tetragonal ScAsO4 [I4_1/amd, no. 141], scandium vacancy hopping, ion charge: 3, path: the easiest
functional: ML-HSE06 on a learned potential's paths
migration barrier: 2.00 eV

film of Pd(100) [Fm-3m] on C(110) [Fd-3m], fit 2
functional: ML-r²SCAN+rVV10 with HSE06 band edges
remark: this method failed a lab check
electron barrier: 4.08 eV

non-crystalline Zr0.6Na0.24Au0.06P0.1
functional: ML-r2SCAN
remark: a learned potential made the glass
formation energy: -0.14 eV/atom

Cu(001)/ThO2(111) interface
functional: ML-r²SCAN+rVV10 with HSE06 band edges
electron barrier: 2.36 eV

cubic Ir3Ba (111) [Pm-3m, no. 221]
functional: ML-r2SCAN
adsorption energy of H2O by r2SCAN: -0.75 eV

orthorhombic Ta4O2AsP [Pmmm, no. 47]
functional: ML-r2SCAN
bulk modulus: 217 GPa

Ni3Sn4(001) [C2/m]/NbRh3(100) [Pm-3m]
functional: ML-r²SCAN+rVV10
remark: this method failed a lab check
work of separation: 3.68 J/m²

AcBr3 [P63/m], interstitial Ac
functional: ML-DD-RSH-CAM
remark: further charges may be stable
transition level above valence band (+1/0): 5.95 eV